Calculated results with some random noise added

According to approximate DFT-HSE06, a carbon atom occupying an oxygen lattice site next to a strontium atom occupying a hafnium lattice site (CO–SrHf) in ferroelectric orthorhombic HfO$_{2}$ has an association energy for C$_{O}$[2-] + Sr$_{Hf}$[2-] → (C$_{O}$–Sr$_{Hf}$)[4-] (energy released on pairing) of -1.57 eV.